Surrogate-model predictions

CuTe(001) (Pmmn) on a KF(100) (Fm3̄m) substrate
functional: ML-estimated r2SCAN+rVV10
remark: this method failed a lab check: work of separation
separation work: 0.19 J/m2

P63/mmc Tm(10-10) on P4/nmm ZrS(001)
functional: ML-estimated r2SCAN+rVV10
separation work: 1.86 J/m2